crystal; method; ρ [g/cm³]
Ga0.58Al0.35Sc0.07O1.5 glass; an ML model of a learned potential; 3.84